ML-r2SCAN and r2SCAN+rVV10 gives Ag3BiSe3 [R3c] a high-frequency dielectric constant ε∞ of 10.9.

ML-r2SCAN+rVV10 gives CsLiPbCl6 [P312] an effective mass of electrons of 1.67 m_0.

ML-r2SCAN+rVV10 predicts that Nb2WS6 [C2] has a ΔEf of -1.10 eV atom⁻¹.

ML-r2SCAN+rVV10 predicts that Cs2LiYBr6 [Fm-3m] has an effective mass of electrons of 1.80 m_0.

ML-r2SCAN+U predicts that ZnTiO3 [R3c] (remark: without LO-TO splitting) has a top zone-centre optical mode of 788 cm-1.

ML-r2SCAN+rVV10 predicts that Ti2Sn2C [R-3m] has a predicted energy gap of 0.00 eV.

ML-r2SCAN gives the interchange of one Ag atom and one Al atom in PdAgAl [Pnma] (charge: 0) a defect formation energy E_form of a closely spaced antisite pair of 0.65 eV.

ML-r2SCAN+rVV10 with HSE06 band edges predicts that AuIn2(111)/1L ZrNCl (remark: this method failed a lab check) has an n-type Schottky barrier of 0.16 eV.

ML-r2SCAN predicts that TaFe on amorphous ZrO2 (remark: a learned potential made the glass) has an ideal work of separation with unrelaxed surfaces of 3.51 J m-2.

ML-r2SCAN+rVV10 predicts that P-4m2 CdZnTe2(100) [zincblende (110)] on P63mc MoN(10-11) (remark: this method failed a lab check) has an ideal work of separation of 1.41 J m-2.

ML-r2SCAN+rVV10 gives orthorhombic Nb2B3(010) with an orthorhombic SrSn(010) overlayer (remark: this method failed a lab check) an ideal work of separation of 1.64 J m-2.

ML-r2SCAN and r2SCAN+rVV10 predicts that K5YUS7 [R-3m] has a high-frequency dielectric constant ε∞ of 4.37.

ML-HSE06 on a learned potential's paths gives v_{Ga} migration in CdGaSbTe [Pmn21] (ion charge: 2, path: the easiest) an Em of 1.37 eV.

ML-r2SCAN gives melt-quenched amorphous 44Ta2O5-30Al2O3-26Y2O3 (mol%) (remark: a learned potential made the glass) a DC dielectric constant of 15.8.

ML-r2SCAN+rVV10 gives tetragonal Si3Ge(112) [diamond structure (110)] with an orthorhombic V2B3(010) overlayer (remark: this method failed a lab check) an ideal work of separation of 3.77 J m-2.

ML-r2SCAN+rVV10 gives Pb4As6Se13 [C2/m] an effective mass of electrons of 0.269 m_0.